| Crystal | Space group | Case | Functional | Remark | Result |
|---|---|---|---|---|---|
| amorphous Y58As26Se16 | - | - | ML-r²SCAN | a learned potential made the glass | static relative permittivity εr 17.9 |
| FeZnNaGeS4 | R-3m, No. 166 | - | ML-r²SCAN | - | me* 3.0 m0 |
| Ti4YNd3O14(11-20) | R-3m, No. 166 | - | ML-BEEF-vdW, on RPBE's structures | - | H adsorption energy (BEEF-vdW) 0.00 eV |
| BiSn2Rh3 | P6/mmm, No. 191 | Rh vacancy diffusion, path: the easiest | ML-r²SCAN on a learned potential's paths | - | migration energy 1.84 eV |
| AlGaAs2(100) [zincblende (110)] with a GeSe(001) overlayer | - | - | ML-r²SCAN+rVV10 with HSE06 band edges | - | valence band offset ΔEv (positive if lower in the substrate) 0.11 eV |
| amorphous Ge65P35 (at.%) | - | - | ML-r²SCAN+rVV10 | a learned potential made the glass | mass density 4.50 g/cm³ |
| amorphous B2O3–TeO2 (69.5 mol% B2O3, 30.5 mol% TeO2) | - | - | ML-r²SCAN+rVV10 | a learned potential made the glass | mass density 2.86 g/cm³ |
| RbLiZn3O4 | Cm | - | ML-r²SCAN | - | B0 95 GPa |
| amorphous Sc2O3–SiO2–Al2O3–Ta2O5 (28.8 mol% Sc2O3, 48.5 mol% SiO2, 18.2 mol% Al2O3, 4.5 mol% Ta2O5) | - | - | ML-r²SCAN | a learned potential made the glass | ΔEf -3.24 eV atom⁻¹ |
| P4/mmm Sr2Nb5O9(001) on Pm-3m Mg3NF3(100) | - | - | ML-r²SCAN+rVV10 with HSE06 band edges | this method failed a lab check | n-type barrier height 2.28 eV |
| ZnCd2GeTeS3 | Cm, No. 8 | Ru_Cd center | an ML model of the study of a defect (r²SCAN, against HSE06's band edges) | further charges may be stable | defect formation energy at mid-gap under the most favorable growth conditions 2.13 eV |
| RbGdIn4As2S2O3 | P-1 | - | ML-r²SCAN+rVV10 | - | formation energy from the elements -1.49 eV atom⁻¹ |